According to ML-HSE06, the (1-10) surface plane of SrZn15V16O48 (P1) (from the bulk band edges) has an ionization potential of 6.0 eV.
At the ML-r2SCAN+rVV10 level, the (100) surface plane of C14H16CdN2O6Se (C2/c) (from the bulk band edges) shows an ionization potential of 5.5 eV.
At the ML-r2SCAN level, the (001) surface of Ca2Si (Pnma) (from the bulk band edges) shows an ionization potential of 2.6 eV.
According to ML-r2SCAN+rVV10, the (100) surface plane of zinc blende AlSb (from the bulk band edges) has an ionization potential of 5.2 eV.
According to ML-r2SCAN, the (110) surface plane of HfTiSnO6 (P42nm) (from the bulk band edges) has an ionization potential of 7.8 eV.
According to ML-HSE06, the (001) surface plane of InAgB2S5 (I41md) (from the bulk band edges) has an ionization potential of 6.4 eV.
According to ML-HSE06, the (010) surface plane of Na6Mg2Ti3Fe2Br8F12 (P-1) (from the bulk band edges) has an ionization potential of 4.7 eV.
At the ML-HSE06 level, the (001) surface plane of SrSbF5 (Pbcm) (from the bulk band edges) shows an ionization potential of 7.7 eV.
According to ML-r2SCAN, the (010) surface plane of Gd2C2O7 (Pnma) (from the bulk band edges) has an ionization potential of 6.5 eV.
According to ML-r2SCAN, the (21-30) surface of Pb2(BO3)F (P63/m) (from the bulk band edges) has an ionization potential of 5.7 eV.
According to ML-r2SCAN+rVV10, the (0001) surface plane of Zn7Be7Se10S4 (P3) (from the bulk band edges) has an ionization potential of 6.1 eV.
At the ML-r2SCAN level, the (10-11) surface plane of Sr3(AsO4)2 (R-3m) (from the bulk band edges) shows an ionization potential of 5.2 eV.
At the ML-HSE06 level, the (30-1) surface plane of Ag2B2TeO3 (C2) (from the bulk band edges) shows an ionization potential of 5.6 eV.
According to ML-HSE06, the (0001) surface plane of PbZrO3 (R-3) (from the bulk band edges) has an ionization potential of 5.1 eV.
According to ML-r2SCAN, the (100) surface plane of cubic HfMo2O8 (P213) (from the bulk band edges) has an ionization potential of 9.4 eV.
At the ML-r2SCAN+rVV10 level, the (10-10) surface plane of K4Ru2Br6Cl4O (P3221) (from the bulk band edges) shows an ionization potential of 5.6 eV.
At the ML-r2SCAN+U level, the (10-1) surface of Cu2GaAlO4 (C2/m) (from the bulk band edges) shows an ionization potential of 5.0 eV.
At the ML-r2SCAN level, the (110) surface plane of YAu2O4 (C2/c) (from the bulk band edges) shows an ionization potential of 5.7 eV.
According to ML-HSE06, the (001) surface plane of Sr3Mg2Si2N6 (C2/c) (from the bulk band edges) has an ionization potential of 3.3 eV.
At the ML-HSE06 level, the (110) surface plane of BeScCrS4 (Imma) (from the bulk band edges) shows an ionization potential of 6.4 eV.
At the ML-r2SCAN level, the (110) surface plane of ScAl3N4 (Pmn21) (from the bulk band edges) shows an ionization potential of 5.3 eV.
According to ML-HSE06, the (011) surface of Fe6Te2SeO15 (P-1) (from the bulk band edges) has an ionization potential of 7.0 eV.
At the ML-HSE06 level, the (011) surface plane of Rb2(SeH)I (P21/m) (from the bulk band edges) shows an ionization potential of 5.3 eV.
According to ML-r2SCAN+U, the (10-1) surface plane of PbIn2(AsO4)2(OH)2 (C2/m) (from the bulk band edges) has an ionization potential of 7.4 eV.